{"formula": "InCa2Sr7N4 (101)", "sg": "No. 129", "xc": "ML-GGA-PBEsol", "workfunction [eV]": 2.55}
{"formula": "Co5Te2", "sg": "I4/mmm", "xc": "ML-PBEsol + spin-orbit coupling", "bulk resistivity at room temperature [micro-ohm cm]": 35.4}
{"formula": "film of YGa on ZnO(0001)", "xc": "ML-r²SCAN", "interfacial energy [J/m^2]": -4.80}
{"formula": "Zr2InSi2 (111)", "sg": "No. 127", "xc": "ML-r²SCAN", "workfunction [eV]": 4.19}
{"formula": "K3BP2", "sg": "No. 4", "case": "at 300 K", "xc": "ML-r²SCAN", "isotopically pure lattice thermal conductivity [W m⁻¹ K⁻¹]": 0.68}
{"formula": "TiTe", "sg": "No. 187", "xc": "ML-r2SCAN+rVV10", "E_form [eV atom⁻¹]": -0.73}
{"formula": "CuPN2(101) covered by Ba2ZrO4(001)", "xc": "ML-r2SCAN+rVV10", "remark": "this method failed a lab check", "W_sep [J/m^2]": 1.42}
{"formula": "4H-SiC covered by amorphous Ti0.8B0.2O1.63N0.18", "xc": "ML-r2SCAN with hybrid band edges", "remark": "a learned potential made the glass; this method failed a lab check", "conduction band offset ΔEc (positive if lower in the semiconductor) [eV]": -0.40}